Values estimated by a neural network.

rhombohedral Bi2Te3(0001) grown on orthorhombic Mo2C(010)
functional: ML-r²SCAN+rVV10
remark: this method failed a lab check
work of separation per unit area: 1.8 J m-2

Sr0.5Pb0.5SnO3/BiAlO3 on KTaO3(001)
functional: an ML model of a dielectric-dependent hybrid + spin-orbit coupling
remark: this method failed a lab check
band offset VBM(first layer) − VBM(second layer): 0.0 eV

Ge17Si20Te18S45 glass (at.%)
functional: an ML model of a learned potential
density (d): 2.9 g/cm^3

Cu3Au(111) on an YAlO3(100) substrate
functional: ML-r²SCAN+rVV10 with HSE06 band edges
n-type barrier height: 3.5 eV

Li2PdO3 in C2/c, (13-3) surface, from the bulk band edges
functional: ML-DFT (r2SCAN)
E_vac − E_VBM: 5.8 eV

Ge0.875Sn0.125–Si0.875Ge0.125 heterointerface, strained to GaAs (110)
functional: ML-HSE06 + spin-orbit coupling
remark: this method failed a lab check
band offset CBM(second layer) − CBM(first layer): -0.2 eV

K2Gd3YCl8 in P-1, #2
functional: ML-DFT (r2SCAN)
estimated VBM–CBM gap: 0.7 eV

BiScO4 in Cmmm, #65
functional: ML-DFT (r2SCAN)
static dielectric constant: 17

CaAs2Ga6N2H6 (10-2) in P2_1/c, #14
functional: ML-r²SCAN+rVV10
E_vac − E_VBM: 4.4 eV

orthorhombic InGaN2(010) [wurtzite (10-10)] with a tetragonal Ba3SiO5(001) overlayer
functional: ML-r²SCAN+rVV10 with HSE06 band edges
band offset VBM(film) − VBM(substrate): -0.1 eV

SrGdTh2Sb2 in I4/mmm, #139
functional: ML-rev-vdW-DF2
estimated VBM–CBM gap: 0.0 eV

Rb3Nb5P2O17 in P212121
functional: ML-r²SCAN+U
effective mass (holes): 10 mₑ

(SiO2)0.497(MgO)0.398(Y2O3)0.105 glass
functional: ML-DFT (r2SCAN)
remark: a learned potential made the glass
formation energy per atom: -3.1 eV per atom

2L-Ca2CuO2I2
functional: ML-r²SCAN+rVV10
remark: this method failed a lab check
separation energy per unit area: 0.25 J m-2

trigonal InSiTe3(0001) grown on cubic Hg3S2Cl2(100)
functional: ML-r²SCAN+rVV10
remark: this method failed a lab check
work of separation per unit area: 0.3 J m-2

ZnMgIn4S8 in R3m, #160
functional: ML-DFT (r2SCAN)
effective mass (holes): 1.5 mₑ